HfMgSc3Al8Ir3 (space group Fm-3m), (110) surface; ML-r²SCAN; work function φ 4.0 eV
HoAl4B (space group P6/mmm), (10-11) surface; ML-r²SCAN; work function φ 4.0 eV
As6Ni6Si2Y5(0001) surface (space group No. 166); ML-r2SCAN+rVV10; work function φ 4.8 eV
NbOZr2(211) surface (space group No. 225); ML-PBEsol; work function φ 3.4 eV